Calculated results with some random noise added

We ran approximate hybrid DFT (HSE06) on Si-site vanadium complexed with C-site S in 4H-silicon carbide [P6₃mc, no. 186] and found that its binding energy (positive = bound) for S_C²⁺ + vanadium_Si⁰ -> (S_C–vanadium_Si)²⁺ is 0.73 eV.

We ran approximate hybrid DFT (HSE06) on Al on Ga's site next to a vacancy of Ga in wurtzite GaN [P63mc] and found that its binding energy (positive = bound) for Al_Ga⁰ + V_Ga⁻ -> (Al_Ga–V_Ga)⁻ is -0.17 eV.

When Hᵢ-Al_In in bixbyite indium oxide [Ia3̄, no. 206] is calculated with approximate hybrid DFT (HSE06), the binding energy (positive = bound) for EF at midgap is 0.32 eV.

We ran approximate hybrid DFT (HSE06) on Zr_La-N_O in hexagonal lanthanum oxide [P3̄m1, no. 164] (remark: the host may rearrange around N_O–Zr_La(+6); N_O–Zr_La(+6) may not be converged; the host may rearrange around N_O(+5); N_O(+5) may not be converged) and found that its binding energy (positive = bound) for N_O⁵⁺ + Zr_La⁺ -> (N_O–Zr_La)⁶⁺ is 0.86 eV.

When Te_Sb-Be_Ga in cubic gallium antimonide is calculated with approximate hybrid DFT (HSE06), the binding energy (positive = bound) for neutral defects is 1.18 eV.

We ran approximate hybrid DFT (HSE06) on Hᵢ-C_O in baddeleyite-type hafnium oxide and found that its binding energy (positive = bound) for EF at the CBM is 0.29 eV.

When N on O's site next to N on O's site in ZrSiO4 [I41/amd] is calculated with approximate hybrid DFT (HSE06) (remark: the host may rearrange around N_O–N_O(+3)), the binding energy (positive = bound) for N_O⁺ + N_O²⁺ -> (N_O–N_O)³⁺ is 3.78 eV.

We ran approximate hybrid DFT (HSE06) on Hᵢ-In_Ga in zinc-blende gallium arsenide [F4̄3m, no. 216] and found that its binding energy (positive = bound) for neutral defects is 0.32 eV.

When N on O's site next to O on N's site in Si2N2O [Cmc21] is calculated with approximate hybrid DFT (HSE06), the binding energy (positive = bound) for N_O⁻ + O_N⁺ -> (N_O–O_N)⁰ is 0.95 eV.

We ran approximate hybrid DFT (HSE06) on Ti_Ga-Ge_Ga in beta-gallium oxide [C2/m, no. 12] and found that its binding energy (positive = bound) for neutral defects is -0.22 eV.

We ran approximate hybrid DFT (HSE06) on Hᵢ-Y_Ge in alpha-quartz germanium dioxide [P3₁21, no. 152] (remark: Y_Ge can rearrange into a lower defect) and found that its binding energy (positive = bound) for Y_Ge⁻ + Hᵢ⁺ -> (Y_Ge–Hᵢ)⁰ is 1.49 eV.

We ran approximate hybrid DFT (HSE06) on O on C's site next to a vacancy of C in C [Fd-3m] and found that its binding energy (positive = bound) for neutral defects is 5.13 eV.